compound; space group; case; method; remark; result
SmB3O6; Pca21; (010) surface; ML-r²SCAN; -; surface energy γ 0.93 J/m2
Y2MgHfS6; P2_1/m, #11; (103)-oriented surface, from the bulk band edges; ML-HSE; -; ionisation energy 6.54 eV
amorphous Ge24As11Se65; -; -; an ML model of a learned potential; -; specific mass 3.99 g/cm^3
Ce2GeO5; P21/c; -; ML-HSE; -; electronic dielectric constant 3.81
bcc elemental tantalum; -; dilute Ca impurity; ML-r²SCAN; -; solution energy E_sol (elemental solute reference) 3.01 eV
Na4Cu3Si2MoO11; P4_2/m, #84; -; ML-r²SCAN+U; -; elastic shear modulus 33.5 GPa
rubidium metazirconate; P3m1, #156; (01-12)-oriented surface; ML-r²SCAN; -; ionisation energy 3.36 eV
Sb3Al2; Immm, #71; -; ML-r²SCAN; -; Drude plasma frequency 5.72 eV
La2CrPd3Si4; P-4m2, #115; -; ML-r²SCAN; -; predicted energy gap 0.00 eV
FrGa3Si3As5W; R3; -; ML-HSE; -; predicted energy gap 0.18 eV
Ge9Se16F4; I-4, #82; -; ML-r²SCAN; -; bulk modulus B 11.2 GPa
Ir alloyed with Pb (T = 850 K); -; -; ML-r²SCAN; -; grain boundary segregation free energy -1.28 eV
BaSrSn; Pnma; -; ML-r²SCAN; -; ε(0) 27.4
a-Ge0.14Si0.22Se0.64; -; -; an ML model of a learned potential; -; specific mass 3.44 g/cm^3
InAs0.125P0.4375Sb0.4375/Al0.6875Ga0.3125As0.1875Sb0.8125 interface, coherently strained to (001)-oriented GaSb; -; -; ML-HSE06 with spin–orbit coupling; this method failed a lab check; Ec(Al0.6875Ga0.3125As0.1875Sb0.8125) - Ec(InAs0.125P0.4375Sb0.4375) 0.90 eV
C4H6FN3Zn; I-42d, #122; -; ML-r²SCAN+rVV10; -; predicted energy gap 5.26 eV